an ML model of a learned potential predicts that a-Sc2O3-SiO2-Al2O3 (molar ratio 30.1:52.9:16.9) has a mass density ρ_m of 2.99 g/cm^3.
ML-r2SCAN+rVV10 gives the VSe2/BiOBr monolayer contact a W_ad (unrelaxed) of 0.24 J m-2.
ML-r2SCAN gives gallium in copper at 500 K a grain-boundary segregation free energy ΔG_seg of -0.23 eV.
ML-r2SCAN gives the (20-1) surface plane of monoclinic AgKRbAs [P21/m, no. 11] a surface energy γ of 0.28 J m-2.
ML-r2SCAN+rVV10 with HSE06 band edges predicts that Fm-3m SrF2(111) on Aea2 Si2CN4(100) has a VBM of SrF2 relative to Si2CN4 of -3.12 eV.
ML-r2SCAN+rVV10 gives an α-Ga(001)/monoclinic Y2Si2O7(010) junction (remark: this method failed a lab check) an ideal work of separation (W_sep) of 1.13 J m-2.
ML-r2SCAN+U gives AlRhF6 [Pn-3m] a predicted bandgap of 2.37 eV.
ML-r2SCAN gives orthorhombic Co4AlNb3DyB11 [Cmcm, no. 63] a shear modulus G of 186 GPa.